Output of a DFT surrogate (not first-principles results):

When monoclinic B<sub>2</sub>O<sub>4</sub>Zn (#8) is calculated with ML-HSE, the predicted VBM–CBM gap is 6.15 eV.